compound	symmetry	case	functional	remark	result
CaPd gate on amorphous ZrO2	-	-	ML-DFT (r2SCAN)	a learned potential made the glass; this method failed a lab check	WF_eff 3.58 eV
tetragonal MgF2(101) on a cubic GeTe(100) substrate	-	-	ML-r2SCAN+rVV10	this method failed a lab check	interface separation energy 0.29 J/m2
amorphous Te57Y43 oxide	-	-	ML-r2SCAN+rVV10	a learned potential made the glass	formation energy E_f -2.22 eV/atom
cubic ZnS(110) with a cubic VN(100) overlayer	-	-	ML-r2SCAN+rVV10 with HSE06 band edges	this method failed a lab check	n-type barrier height 1.21 eV
MgB2S4O16 (112) surface	C2/c, No. 15	-	ML-DFT (r2SCAN)	-	surface energy σ 0.37 J/m2
KNiNpS3 (111) surface	Cmcm, No. 63	-	ML-DFT (r2SCAN)	-	work function φ 4.02 eV
a-Ge41Se59	-	-	ML-r2SCAN+D3	a learned potential made the glass	energy of formation -0.17 eV/atom
SrSn0.25Ti0.75O3/SrHfO3 on LaInO3(001)	-	-	an ML model of a dielectric-dependent hybrid + spin-orbit coupling	this method failed a lab check	hole barrier from SrSn0.25Ti0.75O3 into SrHfO3 0.70 eV
Cu2ZnGeO4	P2/m, No. 10	neutral V_O, O-rich limit	ML-DFT (r2SCAN)	-	formation energy 4.10 eV
SrNi9Hg2Mo6Au3	Pmm2	-	ML-DFT (r2SCAN)	-	plasma frequency 3.08 eV
ScRu3N6	P6_3/mcm, No. 193	neutral V_N, N-rich limit	ML-DFT (r2SCAN)	-	formation energy -0.15 eV
LaCaMo2O8 (010) surface	P-1, No. 2	from the bulk band edges	ML-DFT (r2SCAN)	-	ionization potential 4.57 eV
KSr2BiTi4O12	P4mm	-	ML-r2SCAN and HSE06	-	static k value 70
Li4ZrHgW2O11	Cm, No. 8	-	ML-DFT (r2SCAN)	without LO-TO splitting	highest Γ-point phonon frequency 893 cm-1
a-Si0.66Y0.29Sr0.05O0.921N0.589	-	-	ML-DFT (r2SCAN)	a learned potential made the glass	dielectric constant κ (static) 10.7
Rb4Sn5Ge2Se10S3	P2_1/c, No. 14	-	ML-r2SCAN+rVV10	-	shear modulus G 9.5 GPa
Hf6Os3N	P63/mcm	(11-22) surface	ML-DFT (r2SCAN)	-	surface energy σ 2.29 J/m2
amorphous Zr48Cr31Ge21 oxide	-	-	ML-DFT (r2SCAN)	a learned potential made the glass	dielectric constant κ (static) 15.6
Ca3MoO5	P1, No. 1	-	ML-hybrid DFT (HSE06)	without LO-TO splitting	highest Γ-point phonon frequency 705 cm-1
Ba2BiInS5	Cmc2_1, No. 36	Co_In	ML-hybrid DFT (HSE06)	further charges may be stable	trap level Et − Ev (0/−1) 0.36 eV
Sr11Pt15Rh	Pmma, No. 51	-	ML-DFT (PBEsol)	-	electron-phonon resistivity at 300 K 34.4 μΩ cm
crystalline Ag3Cu on amorphous Al2O3	-	-	ML-DFT (r2SCAN)	a learned potential made the glass	work of separation with slabs frozen at the interface geometry 0.59 J/m2
P63/mmc Dy(10-10) on C2/m AlNbO4(001)	-	-	ML-r2SCAN+rVV10 with HSE06 band edges	this method failed a lab check; 4f levels left out	n-type barrier height 0.32 eV
Mg4Ta2O9	P-3c1	(10-10) surface, from the bulk band edges	ML-DFT (r2SCAN)	-	ionization potential 6.28 eV